Output of a DFT surrogate.

* P4mm PbTiO$_3$(100) deposited on C2/c Y$_2$SiO$_5$(10$\bar{1}$): ML-r2SCAN+rVV10 (remark: this method failed a lab check) ideal work of separation (W$_{sep}$) 1.47 J m⁻²
* amorphous Fe62P30Mo8: ML-DFT (r2SCAN) (remark: a learned potential made the glass) formation energy -0.16 eV/atom